# ML estimates for known or invented materials (not calculations)

formula & symmetry & system & method & remark & result \\
\hline
Nb-Hf-O glass (cation ratio Nb:Hf = 56:44) & - & - & ML-r2SCAN & a learned potential made the glass & static dielectric constant 20.3 \\
orthorhombic LuCu2C14 & No. 65 & - & ML-r2SCAN, quasi-harmonic to first order & - & mean linear thermal expansion at 300 K by r2SCAN 7.1 10⁻⁶/K \\
hexagonal HoGaPO & No. 194 & - & ML-r2SCAN & - & hole mass 0.49 m_e \\
orthorhombic RbC3O3N7 & No. 29 & temperature: 300 & ML-r2SCAN & - & mean lattice thermal conductivity with one isotope of each element at 300 K by the Boltzmann equation in r2SCAN 0.86 W/(m K) \\
two-layer AgC2N2H2Se2Cl slab & - & - & ML-r2SCAN+rVV10 & this method failed a lab check & work of separation 0.308 J/m² \\
SrTiO3(110) on top of GaSe(0001) (P6_3/mmc) & - & - & ML-r2SCAN+rVV10 with HSE06 band edges & - & valence offset (film less substrate) -1.65 eV \\
Ru(C4H6N8)(N3)2 & P-1 & (001) surface & ML-RPBE & - & adsorption energy of N by RPBE 2.28 eV \\
cubic V & No. 229 & isolated Al solute atom & ML-r2SCAN & - & heat of solution from its element -0.75 eV \\
amorphous Al2O3 on InGaP2 & - & - & ML-r2SCAN with hybrid band edges & a learned potential made the glass; this method failed a lab check & electron barrier 2.26 eV \\
monoclinic Na2HgSiO4 & No. 7 & - & ML-HSE06 & - & estimated band gap 3.15 eV \\
cubic Y14AlB8Se7 & No. 227 & - & ML-r2SCAN & - & bulk modulus 88 GPa \\
Y5AuGa2 & I4/mcm & (213) surface & ML-PBEsol & - & surface energy 1.21 J/m² \\
monoclinic BaSnV2O8 & No. 12 & - & ML-r2SCAN & without LO-TO splitting & highest zone-center phonon 969 cm⁻¹ \\
orthorhombic Y9Hf2ZrN12 & No. 31 & - & ML-r2SCAN, quasi-harmonic to first order & - & mean linear thermal expansion at 300 K by r2SCAN 7.1 10⁻⁶/K \\
hexagonal Na4Cs2BiAs & No. 187 & - & ML-r2SCAN+rVV10 & - & hole mass 1.51 m_e \\
monoclinic SrHf2Zr2N4 & No. 12 & - & ML-r2SCAN & - & estimated band gap 0.00 eV \\
monoclinic GaF5 & No. 15 & - & ML-r2SCAN+rVV10 & - & electron effective mass 2.9 electron masses \\
single-layer BiOBr on a RuAl(110) electrode & - & - & ML-r2SCAN+rVV10 with HSE06 band edges & this method failed a lab check & electron barrier -0.44 eV \\
ScAs contact to AlGaSb2(001) & - & - & ML-r2SCAN & - & interface energy 0.86 J/m² \\
Sc3Se2S & P-3m1 & - & ML-r2SCAN & - & phonon-limited resistivity at 300 K 61 μΩ cm \\
tetragonal Y2Rh4Ge3Sb & No. 115 & - & ML-r2SCAN & - & estimated band gap 0.00 eV \\
triclinic Ti5Cu15S12O8 & No. 1 & S_i, in the growth regime where the defect forms most readily & ML-r2SCAN with HSE06 band edges & further charges may be stable & formation energy with Fermi level in mid gap 1.39 eV \\
trigonal Ge9Se2 & No. 164 & - & ML-r2SCAN+rVV10 & - & shear modulus 36.2 GPa \\
single-layer GaS on a TiC(100) electrode & - & - & ML-r2SCAN+rVV10 & - & unrelaxed work of separation 0.42 J/m² \\